an InAs/Al0.5Ga0.5As0.25Sb0.75 heterostructure, pseudomorphic on In0.6875Ga0.3125As(001) was studied in ML-HSE06 + spin-orbit coupling (remark: this method failed a lab check), where its conduction band offset of Al0.5Ga0.5As0.25Sb0.75 with respect to InAs equals 1.23 eV.
In0.4375Ga0.5625As0.9375Sb0.0625/InAs0.8125P0.1875 on InAs(001) was studied in ML-HSE06 + spin-orbit coupling (remark: this method failed a lab check), where its conduction band offset of InAs0.8125P0.1875 with respect to In0.4375Ga0.5625As0.9375Sb0.0625 equals 0.02 eV.
an AlGaAs (Al fraction 0.625)/Al0.1875Ga0.8125As0.375P0.625 heterostructure, pseudomorphic on GaAs(110) was studied in ML-HSE06 + spin-orbit coupling (remark: this method failed a lab check), where its conduction band offset of Al0.1875Ga0.8125As0.375P0.625 with respect to Al0.625Ga0.375As equals -0.06 eV.
Within ML-HSE06 + spin-orbit coupling, a Hg0.0625Cd0.75Mg0.1875Se0.3125Te0.6875/Hg0.4375Zn0.0625Mg0.5Se0.3125Te0.6875 heterostructure, pseudomorphic on In0.5Al0.5Sb(001) (remark: this method failed a lab check) is found to have a conduction band offset of Hg0.4375Zn0.0625Mg0.5Se0.3125Te0.6875 with respect to Hg0.0625Cd0.75Mg0.1875Se0.3125Te0.6875 of -0.11 eV.
a SiGe (Ge fraction 0.25)/SiGe (Ge fraction 0.84375) heterostructure, pseudomorphic on Si0.6875Ge0.3125(001) was studied in ML-HSE06 + spin-orbit coupling (remark: this method failed a lab check), where its conduction band offset of Si0.15625Ge0.84375 with respect to Si0.75Ge0.25 equals 0.31 eV.
In0.5Al0.0625Ga0.4375As/In0.3125Al0.6875As0.125Sb0.875 on InP(001) was studied in ML-HSE06 + spin-orbit coupling (remark: this method failed a lab check), where its conduction band offset of In0.3125Al0.6875As0.125Sb0.875 with respect to In0.5Al0.0625Ga0.4375As equals 0.82 eV.
Ge0.90625Sn0.09375/InAs0.25P0.75 on GaAs(001) was studied in ML-HSE06 + spin-orbit coupling (remark: this method failed a lab check), where its conduction band offset of InAs0.25P0.75 with respect to Ge0.90625Sn0.09375 equals -0.10 eV.
an In0.4375Ga0.5625As0.3125P0.6875/SiGe (Ge fraction 0.625) heterostructure, pseudomorphic on GaAs(110) was studied in ML-HSE06 + spin-orbit coupling (remark: this method failed a lab check), where its conduction band offset of Si0.375Ge0.625 with respect to In0.4375Ga0.5625As0.3125P0.6875 equals -0.14 eV.
Within ML-HSE06 + spin-orbit coupling, GaAs0.75P0.25/Zn0.8125Mg0.1875S0.125Se0.875 on InP(001) (remark: this method failed a lab check) is found to have a conduction band offset of Zn0.8125Mg0.1875S0.125Se0.875 with respect to GaAs0.75P0.25 of 0.28 eV.
Within ML-HSE06 + spin-orbit coupling, Al0.6875Ga0.3125P/AlP on GaAs(001) (remark: this method failed a lab check) is found to have a conduction band offset of AlP with respect to Al0.6875Ga0.3125P of -0.15 eV.
Within ML-HSE06 + spin-orbit coupling, an In0.3125Al0.1875Ga0.5Sb/AlAsSb (Sb fraction 0.8125) heterostructure, pseudomorphic on In0.75Ga0.25As(110) (remark: this method failed a lab check) is found to have a conduction band offset of AlAs0.1875Sb0.8125 with respect to In0.3125Al0.1875Ga0.5Sb of 0.18 eV.
Within ML-HSE06 + spin-orbit coupling, GaAs0.9375P0.0625/Al0.9375Ga0.0625As0.5P0.5 on AlAs(001) (remark: this method failed a lab check) is found to have a conduction band offset of Al0.9375Ga0.0625As0.5P0.5 with respect to GaAs0.9375P0.0625 of -0.12 eV.